Estimates for ideal, clean interfaces

Calculations on tetragonal Sn(110) deposited on hexagonal Hf5Si3(10-10) with ML-predicted r2SCAN+rVV10 yield a work of separation of 2.75 J m⁻².

Calculations on I41/amd YSi2(103) on Pm-3m ZrRu(110) with ML-predicted r2SCAN+rVV10 yield a work of separation of 3.1 J m⁻².

Calculations on I41/amd YSi2(103) on I4/mcm Ta2B(211) with ML-predicted r2SCAN+rVV10 yield a work of separation of 3.46 J m⁻².

Calculations on tetragonal Nb4O5(201) deposited on tetragonal NbP(101) with ML-predicted r2SCAN+rVV10 yield a work of separation of 2.58 J m⁻².